Surrogate-model predictions

* P4/nmm PrOI (001) with a P6$_{3}$/mmc Ti$_{2}$AlN (0001) overlayer: estimated r²SCAN+rVV10 (remark: this method failed a lab check: work of separation) work per unit area to separate the interface into two free surfaces 0.7 J/m²